Estimates, from a fitted model

For each compound: ML-estimated energy gap [eV]; ML-estimated Debye temperature [K]; ML-estimated thermal conductivity κ [W/(m K)]
Ho2S2Te, 2.3 220 2.4
SrB5.94O0.06, 1.4 810 23
KAs2SbS6, 2.1 190 0.9
B2SbO2, 2.3 290 14
Br3Cs2F3Se, 2.7 120 0.48
BiN, 0.41 240 9
Mo0.44W0.56S2, 2.0 280 78
K2GeO2, 3.3 290 1.7